# A fitted model's guesses for known or invented materials (not calculations)

* melt-quenched amorphous Fe-B-P (7 at.% B and 4 at.% P, balance Fe): ML-r2SCAN (remark: a learned potential made the glass) material density 7.43 g/cm^3